Within an ML model of a dielectric-dependent hybrid + SOC, the NaSbO₃/NaTaₓSb₁₋ₓO₃ (x = 0.25) heterojunction grown on NdGaO₃(001) (remark: this method failed a lab check) is found to have a valence-band edge of the first layer above that of the second layer of -0.11 eV. the interface between Zr (0001) and NaTaO₃ (001) (orthorhombic perovskite structure) was studied in ML-r2SCAN+rVV10 (remark: this method failed a lab check), where its interfacial work of separation equals 2.33 J m⁻².